Machine-learning estimates, not calculations

We ran surrogate r2SCAN+rVV10 on cubic nickel disilicide (111) on rhombohedral barium orthovanadate (0001) (remark: this method failed a lab check: work of separation) and found that its work of separation W_sep is 0.38 J/m2.
We ran surrogate r2SCAN+rVV10 on cubic aluminum(100) on tetragonal zinc fluoride (101) (remark: this method failed a lab check: work of separation) and found that its work of separation W_sep is 1.12 J/m2.